Estimates for ideal, clean interfaces

We ran surrogate r2SCAN+rVV10 on orthorhombic Ca$_3$VN$_3$ (100) on cubic RbI (100) and found that its work of separation is 0.34 J/m^2.

When La (111) on SrO (110) (rock salt type) is calculated with surrogate r2SCAN+rVV10 (remark: this method failed a lab check: a work of adhesion's change between two substrates), the work of separation is 1.63 J/m^2.

When V (110) on TiSi (110) (FeB type) is calculated with surrogate r2SCAN+rVV10 (remark: this method has passed no lab check, and failed one on pairs that react), the work of separation is 4.12 J/m^2.

We ran surrogate r2SCAN+rVV10 on rhombohedral Ni$_3$Se$_2$ (10$\bar{1}$1) on rhombohedral Ba$_2$BiSbO$_6$ (01$\bar{1}$2) (remark: this method failed a lab check: work of separation) and found that its work of separation is 0.76 J/m^2.

When β-Mn-type Mo$_3$Al$_2$C (100) on cubic Mo$_3$Si (100) is calculated with surrogate r2SCAN+rVV10, the work of separation is 5.21 J/m^2.

We ran surrogate r2SCAN+rVV10 on cubic PrN (100) on tetragonal BiOF (001) and found that its work of separation is 1.13 J/m^2.

We ran surrogate r2SCAN+rVV10 on antifluorite Na$_2$O (111) on orthorhombic Au$_2$O$_3$ (010) and found that its work of separation is 1.75 J/m^2.

When tetragonal WSi$_2$ (001) on cubic TaC (100) is calculated with surrogate r2SCAN+rVV10, the work of separation is 3.75 J/m^2.